## tetragonal hafnium dihydride (101) on cubic zinc sulfide (110)
ML-r2SCAN+rVV10 with HSE06 band edges results
remark: this method failed a lab check
electron barrier: 1.1 eV

## Pm-3m CoAl(110) on F-43m ScPdSb(110)
ML-r2SCAN+rVV10 with HSE06 band edges results
remark: this method failed a lab check
electron barrier: 0.3 eV

## C2/m TaSb2(10-1) on Fd-3m CoAl2O4(110)
ML-r2SCAN+rVV10 with HSE06 band edges results
remark: this method failed a lab check
electron barrier: 2.7 eV

## Cmcm ZrSi2(010) on I222 Ag2BaSnSe4(001)
ML-r2SCAN+rVV10 with HSE06 band edges results
remark: this method failed a lab check
electron barrier: 0.6 eV

## P42/mnm TaO2(100) on R3m InSe(0001)
ML-r2SCAN+rVV10 with HSE06 band edges results
remark: this method failed a lab check
electron barrier: 0.0 eV

## Pbcn W2C(010) on F-43m ZnSe(110)
ML-r2SCAN+rVV10 with HSE06 band edges results
remark: this method failed a lab check
electron barrier: 0.6 eV

## face-centered cubic platinum(111) on trigonal tin disulfide (0001)
ML-r2SCAN+rVV10 with HSE06 band edges results
remark: this method failed a lab check
electron barrier: 0.5 eV

## monoclinic tantalum triselenide (001) on trigonal boron oxide (01-11)
ML-r2SCAN+rVV10 with HSE06 band edges results
remark: this method failed a lab check
electron barrier: 4.3 eV

## I4/mcm TiSb2(101) on Cmc21 K2Se3(110)
ML-r2SCAN+rVV10 with HSE06 band edges results
remark: this method failed a lab check
electron barrier: 0.7 eV

## orthorhombic yttrium monosilicide (111) on monoclinic Ag2SiS3(001)
ML-r2SCAN+rVV10 with HSE06 band edges results
remark: this method failed a lab check
electron barrier: 0.7 eV

## tetragonal yttrium disilicide (001) on tetragonal Sr2ZnN2(110)
ML-r2SCAN+rVV10 with HSE06 band edges results
remark: this method failed a lab check
electron barrier: 0.1 eV

## 3C-Ag(100) on trigonal hafnium disulfide (0001)
ML-r2SCAN+rVV10 with HSE06 band edges results
remark: this method failed a lab check
electron barrier: 0.2 eV

## hexagonal vanadium aluminum carbide (0001) on hexagonal manganese telluride (10-10)
ML-r2SCAN+rVV10 with HSE06 band edges results
remark: this method failed a lab check
electron barrier: 0.9 eV

## hexagonal Ta3AlC2(0001) on cubic cadmium sulfide (110)
ML-r2SCAN+rVV10 with HSE06 band edges results
remark: this method failed a lab check
electron barrier: -0.2 eV

## Im-3m Ta(110) on I-42d ZnSnSb2(110)
ML-r2SCAN+rVV10 with HSE06 band edges results
remark: this method failed a lab check
electron barrier: 0.2 eV

## cubic scandium trialuminide (110) on monoclinic hafnium oxide (10-1)
ML-r2SCAN+rVV10 with HSE06 band edges results
remark: this method failed a lab check
electron barrier: 1.3 eV

## Fm-3m ZrN(100) on P3121 Se(10-10)
ML-r2SCAN+rVV10 with HSE06 band edges results
remark: this method failed a lab check
electron barrier: 1.1 eV

## orthorhombic Zr3AlN(001) on monoclinic tantalum pentoxide (110)
ML-r2SCAN+rVV10 with HSE06 band edges results
remark: this method failed a lab check
electron barrier: 0.4 eV

## hexagonal molybdenum phosphide (10-10) on cubic silver oxide (100)
ML-r2SCAN+rVV10 with HSE06 band edges results
remark: this method failed a lab check
electron barrier: 0.1 eV

## tetragonal BaNb4O6(001) on cubic lead sulfide (100)
ML-r2SCAN+rVV10 with HSE06 band edges results
remark: this method failed a lab check
electron barrier: -0.6 eV

## Fm-3m Pt(100) on I41/amd BaCu2O2(001)
ML-r2SCAN+rVV10 with HSE06 band edges results
remark: this method failed a lab check
electron barrier: 1.4 eV

## hexagonal Ti2AlC(0001) on ε-ZnO2H2(001)
ML-r2SCAN+rVV10 with HSE06 band edges results
remark: this method failed a lab check
electron barrier: 0.7 eV

## Im-3m Ta(100) on Cmcm BaZnOS(010)
ML-r2SCAN+rVV10 with HSE06 band edges results
remark: this method failed a lab check
electron barrier: 0.5 eV

## tetragonal VNi3(101) on rhombohedral IGZO(11-20)
ML-r2SCAN+rVV10 with HSE06 band edges results
remark: this method failed a lab check
electron barrier: -0.1 eV

## hexagonal titanium(10-10) on monoclinic zirconium triselenide (001), lattice match 2
ML-r2SCAN+rVV10 with HSE06 band edges results
remark: this method failed a lab check
electron barrier: -0.1 eV

## fcc copper(100) on rhombohedral Ge4As2Te7(0001)
ML-r2SCAN+rVV10 with HSE06 band edges results
remark: this method failed a lab check
electron barrier: 0.0 eV

## orthorhombic dinickel silicide (001) on o-Zr3N4(100)
ML-r2SCAN+rVV10 with HSE06 band edges results
remark: this method failed a lab check
electron barrier: 0.2 eV

## tetragonal iron palladium (100) on rhombohedral KHoS2(10-14), lattice match 2
ML-r2SCAN+rVV10 with HSE06 band edges results
remark: this method failed a lab check; 4f levels left out
electron barrier: 0.8 eV

## I4/mcm Pt3Ge(101) on P63/mmc MoTe2(0001)
ML-r2SCAN+rVV10 with HSE06 band edges results
remark: this method failed a lab check
electron barrier: 0.4 eV

## cubic HfW2(110) on tetragonal lead tetrafluoride (001)
ML-r2SCAN+rVV10 with HSE06 band edges results
remark: this method failed a lab check
electron barrier: -0.1 eV

## face-centered cubic aluminum(110) on orthorhombic dicalcium germanide (001)
ML-r2SCAN+rVV10 with HSE06 band edges results
remark: this method failed a lab check
electron barrier: 0.5 eV

## hexagonal hafnium diboride (11-20) on tetragonal zinc phosphide (001)
ML-r2SCAN+rVV10 with HSE06 band edges results
remark: this method failed a lab check
electron barrier: 0.8 eV